Calculated results with some random noise added

1. diamond cubic silicon, Zn_Si-C_i pair: approximate HSE06 (remark: Zn_Si–C_i can rearrange into a lower defect) binding energy (positive if they attract) (Zn_Si(-1) + C_i(0) → Zn_Si–C_i(-1)) 1.22 eV
2. zinc blende Si0.5Ge0.5 (F-43m), F_i-O_i pair, ordered mixed crystal: approximate HSE06 (remark: F_i(+1) can rearrange into a lower defect; F_i can rearrange into a lower defect) binding energy (positive if they attract) (F_i(+1) + O_i(0) → F_i–O_i(+1)) 0.91 eV
3. zircon-type hafnium silicate (I4_1/amd), migration of the C_O–v_O pair, 2- charge state: approximate r2SCAN (remark: At the highest saddle the closed shell isn't the lowest electronic state) migration barrier (along [0 1 0]) 4.5 eV
4. α-quartz silica (P3_221), As_Si-v_Si pair: approximate HSE06 (remark: As_Si–v_Si(+1) may not be converged) transition level above valence band (+1/0) 2.81 eV